Machine-learning estimates, not calculations

Calculations on Ge on C's site next to Mg on C's site in 3C-SiC with ML-estimated HSE06 (remark: shallow levels aren't counted) yield a -1/-2 level relative to the VBM of 2 eV.

Calculations on a Cl_i interstitial next to interstitial Mn in silicon with ML-estimated HSE06 (remark: shallow levels aren't counted) yield a location of ε(+1/0) above the valence band edge of 0.75 eV.

With ML-estimated HSE06, we obtain for the Fe_i-Li_i pair in α-quartz SiO2 (space group P3221) (remark: shallow levels aren't counted) a transition level above valence band (+1/-1) of 6.43 eV.

Calculations on B at a site normally held by Si with C at a site normally held by N as its nearest neighbour in beta-Si3N4 (space group P63/m) with surrogate HSE06 (remark: shallow levels aren't counted) yield a +1/0 ionization level above the VBM of 0.72 eV.

Calculations on the 1NN complex of Ta at a site normally held by Zn with Ca occupying one Zn site in wurtzite ZnO with ML-predicted HSE06 (remark: shallow levels aren't counted) yield a ε(+2/+1) above the valence band maximum of 2.21 eV.

With estimated HSE06, we obtain for Be on Al's site next to a vacancy of Al in corundum (Al2O3) (remark: shallow levels aren't counted) a +1/0 thermodynamic level (from VBM) of 1.11 eV.

With ML-predicted HSE06, we obtain for a defect pair of an Al dopant on a W site and vanadium at an interstitial site in 2H-tungsten(IV) selenide (remark: shallow levels aren't counted) a (0/-1) level relative to the valence band maximum of 0.62 eV.

Calculations on K on the Ga sublattice and substitutional Cd on the Ga site on neighbouring sites in β-Ga2O3 (space group C2/m) with ML-predicted HSE06 (remark: shallow levels aren't counted) yield a transition level above valence band (+1/0) of 0.72 eV.

With estimated HSE06, we obtain for a K_In substitution beside Br in place of one O atom in bixbyite In2O3 (space group Ia-3) (remark: shallow levels aren't counted) a transition level above valence band (+2/+1) of 0.48 eV.

Calculations on As on O's site next to W on Hf's site in polar orthorhombic HfO2 with ML-estimated HSE06 (remark: shallow levels aren't counted) yield a transition level for -3/-4 relative to the VBM of 5.39 eV.

Calculations on the nearest-neighbour configuration of a single S atom replacing O and a single B atom replacing Mg in B1 MgO with ML-estimated HSE06 (remark: shallow levels aren't counted) yield a +1/0 level relative to the VBM of 5.76 eV.

With surrogate HSE06, we obtain for the nearest-neighbour pair of N at an interstitial site and substitutional Mo on the Ga site in wurtzite GaN (remark: shallow levels aren't counted) a thermodynamic charge transition level (+1/0) from the valence band of 2.13 eV.

With surrogate HSE06, we obtain for the nearest-neighbour configuration of the K_i defect and Si on the Hf sublattice in HfZrO4 (space group Pc) (an ordered alloy) (remark: shallow levels aren't counted) a transition level above valence band (+1/0) of 4.86 eV.

With surrogate HSE06, we obtain for a nearest-neighbor pair of a V_Ga vacancy and Mg in place of one Ga atom in zinc-blende GaSb (space group F-43m) (remark: shallow levels aren't counted) a -2/-3 thermodynamic level (from VBM) of 0.53 eV.

With estimated HSE06, we obtain for the nearest-neighbour pair of one Cu atom in an interstitial position and a single Y atom replacing Zn in zinc-blende ZnS (space group F-43m) (remark: shallow levels aren't counted) a +2/0 level relative to the VBM of 2.33 eV.

Calculations on a complex of substitutional Cu on the Ti sublattice and Zn at a Ti site in anatase (TiO2) with surrogate HSE06 (remark: shallow levels aren't counted) yield a transition level above valence band (-4/-5) of 2.21 eV.

With ML-predicted HSE06, we obtain for calcium on the zirconium site next to a tungsten atom occupying a zirconium site in monoclinic ZrO2 (space group P21/c) (remark: shallow levels aren't counted) a (+2/0) level measured from the valence band maximum of 0.88 eV.

With surrogate HSE06, we obtain for a complex of C occupying one O site and C at a site normally held by O at nearest-neighbour separation in rutile GeO2 (remark: shallow levels aren't counted) a E(+2/+1) − E_VBM of 2.45 eV.

Calculations on a complex of Mo in place of one Be atom and Zr replacing a Be atom in wurtzite BeO (space group P63mc) with estimated HSE06 (remark: shallow levels aren't counted) yield a (+4/+3) level measured from the valence band maximum of 2.7 eV.

With ML-estimated HSE06, we obtain for a complex of a Ca atom occupying an Al site and interstitial Li in wurtzite AlN (remark: shallow levels aren't counted) a thermodynamic charge transition level (+1/0) from the valence band of 0.63 eV.

Calculations on Ta at a site normally held by Sc in the first coordination shell of Si on the O sublattice in bixbyite Sc2O3 with ML-HSE06 (remark: shallow levels aren't counted) yield a transition level above valence band (+4/+2) of 2.31 eV.

Calculations on As on O's site next to Mg on La's site in rhombohedral LaAlO3 with ML-predicted HSE06 (remark: shallow levels aren't counted) yield a -1/-2 charge-state transition energy above the VBM of 2.78 eV.

With ML-predicted HSE06, we obtain for a complex of Au on the C site and Mg in place of one C atom in C (space group Fd-3m) (remark: shallow levels aren't counted) a transition level above valence band (+1/0) of 0.92 eV.

Calculations on Ge on Hf's site next to Zn on Si's site in hafnon, HfSiO4 with ML-HSE06 (remark: shallow levels aren't counted) yield a transition level for -2/-4 relative to the VBM of 5.65 eV.